Compound, Space group, Theory, Electron mass (along c) [m_e]
Pb12Al14O33, "I-4, no. 82", ML-r2SCAN, 1.13
Cs3Sc(SbO4)2, P-3m1, ML-r2SCAN, 0.61
CdTi(BO3)2, "R-3, no. 148", ML-r2SCAN+U, 9.9
BaBr2F8, I422, ML-r2SCAN, 2.07
RbCsNa2Br4, "I222, no. 23", ML-r2SCAN+rVV10, 0.40
Pr7ZrAg21Se23, "Pm, no. 6", ML-r2SCAN+rVV10, 0.31
HC(NH2)2SnI3, "Amm2, no. 38", ML-r2SCAN, 0.31
KLaMo2O8, "Pbcn, no. 60", ML-r2SCAN, 3.6
SrLaInO4, "I4mm, no. 107", ML-r2SCAN, 0.51
NaTa3O8, P-3, ML-r2SCAN, 2.24
Ge17H19FLi2O3, C2, ML-r2SCAN+rVV10, 1.09
AgCd2AlS4, "I-42m, no. 121", ML-r2SCAN, 0.221
Cu2MnHfS4, Pm, ML-r2SCAN+rVV10, 1.76
RbZnPdF5, Imma, ML-r2SCAN, 4.2
Ra3LaTa3O12, "R3m, no. 160", ML-r2SCAN, 3.5
HgScGaTe4, "I-4, no. 82", ML-r2SCAN+rVV10, 0.82
Ca3Hf3MoN8, "R-3m, no. 166", ML-r2SCAN, 0.74
K2MgS2, "Ibam, no. 72", ML-r2SCAN+rVV10, 0.33
LaNd3W2O10, "P4/m, no. 83", ML-r2SCAN+U, 2.29
Ag8Bi7NbF32, "I4/mmm, no. 139", ML-r2SCAN, 7.0
KRb3HfB2H14, "P2_1/c, no. 14", ML-r2SCAN, 2.44
BaTi2SiGeO9, P-1, ML-r2SCAN, 3.2
C8H8Cu2N8, "P2_1/c, no. 14", ML-r2SCAN+rVV10, 3.8
Ba2Al2Sn2O9, "Pnma, no. 62", ML-r2SCAN, 0.42